## 1L InSe/Pd(111)
ML-r2SCAN+rVV10 results
unrelaxed work of adhesion: 1.2 J m⁻²

## Na3LaY2S6 (space group C2/m)
ML-r2SCAN+rVV10 results
conduction-band effective mass: 0.6 m₀

## P42/mnm Ti2N(210) on Pm-3m TlBr(110)
ML-r2SCAN+rVV10 with HSE06 band edges results
remark: this method failed a lab check
Φ$_{Bn}$: -0.2 eV

## 1L arsenene/W(111)
ML-r2SCAN+rVV10 results
unrelaxed work of adhesion: 4.9 J m⁻²